compound & symmetry & method & remark & result \\
\hline
InAs0.5625P0.4375/In0.0625Al0.4375Ga0.5As0.5P0.5 heterojunction, pseudomorphic on In0.9375Ga0.0625P(001) & - & ML-HSE06 + spin-orbit coupling & this method failed a lab check & valence-band edge of the first layer above that of the second layer 0.15 eV \\
Sm7Cr9NiSe7O49 & C2/m, #12 & ML-r²SCAN, quasi-harmonic to first order & - & direction-averaged linear expansion coefficient α_L(300 K) computed with the r2SCAN functional 4.7 ×10⁻⁶ K⁻¹ \\